Surrogate-model predictions

Compound  Theory  Remark  Result
WSi2 (101) [I4/mmm] on a CaAg (010) [Cmcm] substrate  surrogate r²SCAN+rVV10  -  work of separation (WoS) 2 J m-2
KYS2 (10-14) [R-3m] on a CaSnO3 (10-14) [R-3] substrate  surrogate r²SCAN+rVV10  -  work of separation (WoS) 0.95 J m-2
Sc5Ge3 (0001) [P63/mcm] on a ZrGe (001) [Pnma] substrate  surrogate r²SCAN+rVV10  -  work of separation (WoS) 2.45 J m-2
I4/mmm WSi2(001) on Fm-3m YP(100)  surrogate r²SCAN+rVV10  -  work of separation (WoS) 1.55 J m-2
YBO3 (100) [Cmcm] on a Ca2SnO4 (010) [Pbam] substrate  surrogate r²SCAN+rVV10  -  work of separation (WoS) 1.24 J m-2
BaTiF6 (01-12) [R-3m] on a ScAlO3 (100) [Pnma] substrate  surrogate r²SCAN+rVV10  -  work of separation (WoS) 1.33 J m-2
LaZn (100) [Pm-3m] on a LiI (100) [Fm-3m] substrate  surrogate r²SCAN+rVV10  this method failed a lab check: work of separation  work of separation (WoS) 0.59 J m-2
ZrGe2 (001) [Cmcm] on a KCl (100) [Fm-3m] substrate  surrogate r²SCAN+rVV10  this method failed a lab check: work of separation  work of separation (WoS) 0.38 J m-2
Pbam Ru5Si3(100) on Pnma Sr2Si(001)  surrogate r²SCAN+rVV10  this method failed a lab check: work of separation  work of separation (WoS) 2.54 J m-2
YbHg (110) [Pm-3m] on a Cr (100) [Im-3m] substrate  surrogate r²SCAN+rVV10  -  work of separation (WoS) 1.92 J m-2
Bi2MoO6 (110) [Pca21] on a ZnSe (100) [F-43m] substrate  surrogate r²SCAN+rVV10  -  work of separation (WoS) 0.55 J m-2
ScSi (010) [Cmcm] on a GaAs (110) [F-43m] substrate  surrogate r²SCAN+rVV10  this method failed a lab check: work of separation  work of separation (WoS) 1.45 J m-2
Pnma Cr3C2(001) on Pm-3m YMg(110)  surrogate r²SCAN+rVV10  -  work of separation (WoS) 3.36 J m-2
OsSb2 (010) [Pnnm] on a GeTe (11-20) [R3m] substrate  surrogate r²SCAN+rVV10  -  work of separation (WoS) 0.96 J m-2
Cr (110) deposited on MoB2 (10−14)  surrogate r²SCAN+rVV10  this method has passed no lab check, and failed one on pairs that react  interfacial cleavage energy 4.37 J m-2
HfO2 (210) [Pca21] on a ZnGeN2 (010) [Pna21] substrate  surrogate r²SCAN+rVV10  -  work of separation (WoS) 1.94 J m-2
CuAl (10-1) [C2/m] on a Ta3N5 (001) [Cmcm] substrate  surrogate r²SCAN+rVV10  this method failed a lab check: work of separation  work of separation (WoS) 2.43 J m-2
R-3c Ni3C(11-23) on C2/m Hf2Te(100)  surrogate r²SCAN+rVV10  -  work of separation (WoS) 2.83 J m-2
Nb3Si (100) [P42/n] on a MoP (10-10) [P-6m2] substrate  surrogate r²SCAN+rVV10  -  work of separation (WoS) 3.53 J m-2
KF (100) [Fm-3m] on a Ga2Se3 (010) [Cc] substrate  surrogate r²SCAN+rVV10  -  work of separation (WoS) 0.41 J m-2
Ir2P (110) [Fm-3m] on a PbTe (110) [Fm-3m] substrate  surrogate r²SCAN+rVV10  this method failed a lab check: work of separation  work of separation (WoS) 1.55 J m-2
Zn (0001) deposited on BaSO4 (100)  surrogate r²SCAN+rVV10  this method failed a lab check: a work of adhesion's change between two substrates  interfacial cleavage energy 0.33 J m-2
Fm-3m Fe3Si(100) on Pm-3m BaSnO3(100)  surrogate r²SCAN+rVV10  this method failed a lab check: work of separation  work of separation (WoS) 3.17 J m-2
MoP (0001) [P-6m2] on a MgTiO3 (0001) [R-3] substrate  surrogate r²SCAN+rVV10  this method failed a lab check: work of separation  work of separation (WoS) 1.54 J m-2